Within ML-r2SCAN+U, Mn₂AsV₃(PO₄)₆ [P1, No. 1] is found to have a shear modulus of 56 GPa.